Machine-learning estimates, not calculations

{"formula": "monoclinic HfO2", "case": "complex of an extra, interstitial beryllium atom and a N_i interstitial", "xc": "estimated HSE06", "remark": "shallow levels aren't counted", "thermodynamic charge transition level (-1/-3) from the valence band [eV]": 5.39}
{"formula": "CaF2", "sg": "Fm-3m", "case": "Al on the Ca site paired with interstitial F", "xc": "ML-predicted HSE06", "remark": "shallow levels aren't counted", "ε(+1/0) − E_V [eV]": 1.32}
{"formula": "HfZrO4", "sg": "Pc", "case": "single Sc atom replacing Hf adjacent to the Be interstitial, an ordered alloy", "xc": "ML-predicted HSE06", "remark": "shallow levels aren't counted", "location of ε(-1/-3) above the valence band edge [eV]": 5.44}
{"formula": "bulk 2H-WS2", "case": "substitutional Nb on the W site immediately neighbouring the Li_W substitutional defect", "xc": "estimated HSE06", "remark": "shallow levels aren't counted", "transition level above valence band (-2/-3) [eV]": 1.23}